Surrogate-model predictions

estimated r2SCAN+rVV10 run on Cm ScAl3N4(010) [wurtzite (11-20)] on C2/c Ta2O5(100) finished: work of separation = 2.68 J/m²
estimated r2SCAN+rVV10 run on Pbam Ru₅Si₃ (110)/Cmcm VB (001) interface finished: work of separation = 5.61 J/m²